Estimated by a model fitted to DFT

Pnma SnS(100) on I-42d AgAlTe2(110); surrogate r2SCAN+rVV10; work of separation (WoS) 0.24 J m-2
Ru(0001)/Pd₂Si(112̄1) junction; surrogate r2SCAN+rVV10; work of separation (WoS) 4.32 J m-2
Cmmm Nb5B6(010) on P-3m1 La2O3(0001); surrogate r2SCAN+rVV10 (remark: this method failed a lab check: work of separation); work of separation (WoS) 2.23 J m-2
MgPd(110)/Cu₃Sn(001) junction; surrogate r2SCAN+rVV10; work of separation (WoS) 2.19 J m-2
Pt(111) on TaB(101) (CrB structure); surrogate r2SCAN+rVV10 (remark: this method has passed no lab check, and failed one on pairs that react); interfacial cleavage energy 5.15 J m-2
Cu(111)/TbMg(110) junction; surrogate r2SCAN+rVV10; work of separation (WoS) 2.69 J m-2
P4/mcc NbTe4(100) on Pn-3m Ag2O(100); surrogate r2SCAN+rVV10 (remark: this method failed a lab check: work of separation); work of separation (WoS) 1.35 J m-2
SmRh(100)/Bi₂Ru₂O₇(110) junction; surrogate r2SCAN+rVV10; work of separation (WoS) 4.43 J m-2